Machine-learning estimates, not calculations

We ran ML-predicted DFT-HSE06 on C on W's site next to C on W's site in 2H-WSe2 (P63/mmc) and found that its binding energy (positive if they attract) (Fermi level at the conduction band's bottom) is -0.68 eV.

We ran ML-estimated DFT-HSE06 on B on Si's site next to Se on Si's site in 3C-SiC (F-43m) and found that its binding energy (positive if they attract) (between neutral defects) is 2.49 eV.

When a C–Ba defect pair (CO–BaZr) in monoclinic HfZrO₄ (Pc, no. 7) (ordered mixed crystal) is calculated with ML-DFT-HSE06, the binding energy (positive if they attract) (Ba_Zr(-2) + C_O(+4) → Ba_Zr–C_O(+2)) is 2.47 eV.

When a F–Si defect pair (Fᵢ–Si_B) in h-BN (P6₃/mmc, no. 194) is calculated with estimated DFT-HSE06, the binding energy (positive if they attract) (Si_B(+1) + F_i(-1) → Si_B–F_i(0)) is 2.04 eV.